# Estimates from a network trained on simulations for materials that may not exist (not calculations)

Si0.73Hf0.14Al0.13OxNy glass (N/(N+O) = 0.59); ML-r2SCAN+rVV10 (remark: a learned potential made the glass); density (d) 4.0 g cm⁻³